Values estimated by a neural network for possibly hypothetical materials (not first-principles results)

orthorhombic Mn3NiP2 in No. 26 / ML-r2SCAN / ΔH_f: -0.57 eV atom⁻¹